Machine-learning estimates, not calculations

bixbyite In2O3, first-neighbour pair formed by substitutional Hf on the In site and a single Be atom replacing In
functional: ML-predicted HSE06
E_B (neutral): 1.99 eV

wurtzite AlN, nearest-neighbor pair of a manganese atom occupying an aluminum site and a carbon atom occupying a nitrogen site
functional: ML-HSE06
binding energy (positive if they attract) (Fermi level at the conduction band's bottom): -0.81 eV

wurtzite ZnO (space group P63mc), Cu at a site normally held by Zn paired with C on the Zn sublattice at nearest-neighbour distance
functional: surrogate HSE06
binding energy for all-neutral constituents: 0.8 eV

diamond-cubic Ge (space group Fd-3m), interstitial K next to interstitial Ni
functional: surrogate HSE06
binding energy of the neutral pair: 0.08 eV

hafnon, HfSiO4, In on Si's site next to Zr on Si's site
functional: surrogate HSE06
binding energy (positive if they attract) (In_Si(-1) + Zr_Si(0) → In_Si–Zr_Si(-1)): -0.04 eV

alpha-Al2O3 (space group R-3c), V_Al-V_Al pair
functional: surrogate HSE06
defect-pair binding energy for v_Al(-3) + v_Al(-2) → v_Al–v_Al(-5): -1.08 eV

α-quartz SiO2, extra, interstitial C atom next to a Cu interstitial
functional: ML-estimated HSE06
binding energy associated with C_i(+2) + Cu_i(+1) → C_i–Cu_i(+3): -1.63 eV

polar orthorhombic HfO2, substitutional Lu on the Hf sublattice beside C replacing an O atom
functional: ML-HSE06
binding energy for E_F pinned at the host's own trapped hole's level: 0.81 eV